Machine-learning estimates, not calculations

ML-estimated r2SCAN+rVV10 gives SrPd5 (0001) [P6/mmm] on a Mg4Nb2O9 (0001) [P-3c1] substrate (remark: this method failed a lab check: work of separation) a work of separation of 1.26 J m⁻².